Calculated results with some random noise added

According to approximate HSE06, a single C atom replacing N and the O-on-N substitution side by side in wurtzite GaN has a binding energy with pair and constituents neutral of 2.89 eV. According to approximate HSE06, the V_Al-H_i complex in alpha-Al2O3 (remark: v_Al can rearrange into a lower defect) has a binding energy (attraction positive) for v_Al(-2) + H_i(+1) → v_Al–H_i(-1) of 3.25 eV. At the approximate HSE06 level, the nearest-neighbour pair of Si at a site normally held by Hf and substitutional N on the O site in ferroelectric orthorhombic HfO2 (remark: N_O–Si_Hf(+4) has rearranged away from the named sites) shows a binding energy (positive if they attract) (N_O(+3) + Si_Hf(+1) → N_O–Si_Hf(+4)) of 2.58 eV. At the approximate HSE06 level, the P_Si-V_Si complex in α-quartz SiO2 [P3221] (remark: P_Si–v_Si(-3) may not be converged; v_Si(-4) may not be converged) shows a binding energy associated with P_Si(+1) + v_Si(-4) → P_Si–v_Si(-3) of 3.95 eV. At the approximate HSE06 level, F on O's site next to Ti on Ga's site in beta-Ga2O3 shows a binding energy (positive if they attract) (Fermi level at the conduction band's bottom) of 0.2 eV.